Machine-learning estimates, not calculations

- cubic Pd$_3$Sn(100) on rhombohedral Ba$_3$As$_2$O$_8$(01$\bar{1}$5): surrogate r²SCAN+rVV10 (remark: this method failed a lab check: work of separation) interface separation energy 1.01 J/m2